# Neural-network predictions for possibly hypothetical materials (not simulated directly)

Task: estimate the ML-r2SCAN+rVV10 with HSE06 band edges result for a film of monoclinic niobium diantimonide (20-1) on tetragonal Sr<sub>4</sub>As<sub>2</sub>O(101), lattice match 3 (remark: this method failed a lab check).
Answer: p-SBH 0.67 eV